Estimates for ideal, clean interfaces

| crystal | functional | remark | work of separation [J/m²] |
|---|---|---|---|
| cubic K₃OI(100)/hexagonal silicon nitride (101̄0) junction | ML-predicted r2SCAN+rVV10 | - | 2.26 |
| P-6m2 NbN(10-10) on Pnma ZrPtGe(101) | ML-predicted r2SCAN+rVV10 | - | 2.17 |
| cubic trinickel silicide (100)/monoclinic tantalum triselenide (102̄) junction | ML-predicted r2SCAN+rVV10 | - | 2.36 |
| cubic cesium(110)/tetragonal Mo₃B₂(110) junction | ML-predicted r2SCAN+rVV10 | - | 1.19 |
| rhenium trioxide (110) (rhenium trioxide structure) covered by iron(110) | ML-predicted r2SCAN+rVV10 | this method has passed no lab check, and failed one on pairs that react | 1.5 |
| I4/mmm Pt2Si(100) on P63/mmc PdTe(10-10) | ML-predicted r2SCAN+rVV10 | - | 1.46 |
| tetragonal Y₂BiO₂(001)/rhombohedral antimony telluride (0001) junction | ML-predicted r2SCAN+rVV10 | this method failed a lab check: work of separation | 2.09 |
| cubic rubidium calcium fluoride (110)/cubic lithium iodide (110) junction | ML-predicted r2SCAN+rVV10 | - | 0.89 |
| tetragonal CoGa₃(001)/cubic copper(111) junction | ML-predicted r2SCAN+rVV10 | - | 2.85 |
| Cmcm YSi(001) on P6/mmm YbSi2(11-20) | ML-predicted r2SCAN+rVV10 | - | 1.56 |
| P42/mnm RuO2(110) on Pnnm CaCl2(100) | ML-predicted r2SCAN+rVV10 | this method failed a lab check: work of separation | 1.11 |
| I4/mmm NbPd3(101) on F-43m ScNiBi(100) | ML-predicted r2SCAN+rVV10 | this method failed a lab check: work of separation | 3.12 |